compound & symmetry & case & method & remark & result \\
\hline
Ca24Fe16N27H33 glass (at.%, ρ = 1.967 g/cm³) & - & - & ML-r2SCAN+rVV10 & a learned potential made the glass & formation energy per atom (E_form) -0.7 eV/atom \\
ruthenium(10-11)/single-layer tungsten disulfide & - & - & ML-r2SCAN+rVV10 & - & ideal work of separation (unrelaxed) 1.6 J m⁻² \\
lithium nitride (10-10) [P6/mmm] contacted by iridium(100) [Fm-3m] & - & - & ML-r2SCAN+rVV10 with HSE06 band edges & this method failed a lab check & Schottky barrier Φn 0.6 eV \\
c-BN(001) contacted by Ru2Si & - & - & ML-r2SCAN with HSE06 band edges & this method failed a lab check & Schottky barrier Φn 3.4 eV \\
zirconium silicon telluride/single-layer gallium selenide & - & - & ML-r2SCAN+rVV10 & - & ideal work of separation (unrelaxed) 0.2 J m⁻² \\
monolayer GaS on Ir(100) & - & - & ML-r2SCAN+rVV10 & - & ideal work of separation (unrelaxed) 1.4 J m⁻² \\
NaGa3Sn3Bi8 & P-3m1 & - & ML-r²SCAN & - & mean linear CTE at 300 K 18 ×10⁻⁶ K⁻¹ \\
Li2FeCu5O7 & Cmc21, #36 & - & ML-HSE06 & - & predicted energy band gap 2.0 eV \\
molybdenum disilicide (110)/single-layer α-In2Se3 (tetrahedral indium down) & - & - & ML-r2SCAN+rVV10 with HSE06 band edges & this method failed a lab check & Schottky barrier Φn 0.1 eV \\
La2WO6 & C2/c, #15 & - & ML-r2SCAN, quasi-harmonic to first order & - & mean linear thermal expansion coefficient at 300 K from r2SCAN 10 ×10⁻⁶ K⁻¹ \\
Zr0.7Hf0.3O2–4H-SiC interface & - & - & ML-r2SCAN with hybrid band edges & a learned potential made the glass; this method failed a lab check & conduction band offset (Zr0.7Hf0.3O2 relative to 4H-SiC) 0.4 eV \\
lead titanate (110) [Pm-3m] deposited on VFeSb(100) [F-43m] & - & - & ML-r2SCAN+rVV10 & this method failed a lab check & work of interfacial separation 1.8 J m⁻² \\
Sc2AgAl8 & P4/mmm, #123 & - & ML-r²SCAN & - & bare plasma frequency ωpl 4.7 eV \\
C15H14CuIN6O2 & P-1, #2 & vacant I site (VI) & ML-HSE06 & further charges may be stable & charge-state transition level (+/0) referenced to the VBM 1.5 eV \\
lanthanum fluoride selenide (10-12) [P63/mmc] with a zirconium diselenide (0001) [P-3m1] overlayer, fit 2 & - & - & ML-r2SCAN+rVV10 with HSE06 band edges & - & valence band offset (ZrSe2 relative to LaSeF) -0.2 eV \\
nickel(100)/single-layer tin disulfide & - & - & ML-r2SCAN+rVV10 & - & ideal work of separation (unrelaxed) 5.7 J m⁻² \\
CaY2MgCo & P4/mmm, #123 & - & ML-r²SCAN & - & predicted energy band gap 0.0 eV \\
Li12CoH2O6 & P-6m2, #187 & - & ML-r²SCAN & - & bulk elastic modulus 77 GPa \\
Zn2BeO3 & Imm2, #44 & Li substitutional on Be (LiBe) & ML-DD-RSH-CAM & further charges may be stable & charge-state transition level (0/−) referenced to the VBM 1.5 eV \\
YNi2Ga & Pnma & neutral Y vacancy, Y-rich & ML-r²SCAN & - & E_form 3.6 eV \\
β-Al1.25Ga0.75O3/β-Al0.5In0.25Ga1.25O3 on β-Ga2O3(010) & - & - & an ML model of a dielectric-dependent hybrid + spin-orbit coupling & this method failed a lab check & valence band offset (β-Al1.25Ga0.75O3 relative to β-Al0.5In0.25Ga1.25O3) -0.2 eV \\
Tl4Ge4Te3C2S7 & P21/c, #14 & - & ML-r²SCAN & - & electronic dielectric permittivity εel (r2SCAN meta-GGA) 7.4 \\
In$_5$W$_2$N$_9$ & P6$_3$mc & Dy substituting for In & ML-PBE0 & further charges may be stable; 4f levels left out & charge-state transition level (+/0) referenced to the VBM 0.1 eV \\
RbNbI3Br2Cl & P1 & (210) surface & ML-r2SCAN+rVV10 & - & specific surface energy 0.2 J m⁻² \\